Machine-learning estimates, not calculations

Pnma Ir2Si(001) on Cmcm LaRh(010) by surrogate r2SCAN+rVV10 → work of separation 3.2 J/m²
Ta(110) on V-terminated V₃Si(001) (A15 structure) by surrogate r2SCAN+rVV10 (remark: this method has passed no lab check, and failed one on pairs that react) → work of separation 4.5 J/m²
Cu₃Ge(100) [Pmmn]/Pd₄Se(100) [P4̄2₁c] interface by surrogate r2SCAN+rVV10 → work of separation 3.2 J/m²
Ti₅Si₃(101̄0) [P6₃/mcm]/RbO(001) [Immm] interface by surrogate r2SCAN+rVV10 (remark: this method failed a lab check: work of separation) → work of separation 0.5 J/m²
LuRh₂(110) [Fd3̄m]/CeO₂(110) [Fm3̄m] interface by surrogate r2SCAN+rVV10 (remark: this method failed a lab check: work of separation) → work of separation 2.4 J/m²
HoMg(100) [Pm3̄m]/MnAs(101̄0) [P6₃/mmc] interface by surrogate r2SCAN+rVV10 → work of separation 2.7 J/m²
In(101) on Nb₂C(011̄2) (anti-CdI2 structure) by surrogate r2SCAN+rVV10 (remark: this method has passed no lab check, and failed one on pairs that react) → work of separation 2.6 J/m²
Sr(111) on YB₂(101̄1) (aluminium diboride structure) by surrogate r2SCAN+rVV10 (remark: this method has passed no lab check, and failed one on pairs that react) → work of separation 1.4 J/m²
Os(0001) on N-terminated Ti₃AlN(111) (antiperovskite structure) by surrogate r2SCAN+rVV10 (remark: this method has passed no lab check, and failed one on pairs that react) → work of separation 4.5 J/m²
CoSi(110) [P2₁3]/Ti₅Te₄(110) [I4/m] interface by surrogate r2SCAN+rVV10 → work of separation 1.2 J/m²
Ti₃SiC₂(0001) [P6₃/mmc]/RbHoSe₂(0001) [R3̄m] interface by surrogate r2SCAN+rVV10 (remark: this method failed a lab check: work of separation) → work of separation 0.5 J/m²
CaCd₂As₂(0001) [P3̄m1]/ZnS(0001)A [P6₃mc] [4H polytype] interface by surrogate r2SCAN+rVV10 → work of separation 0.3 J/m²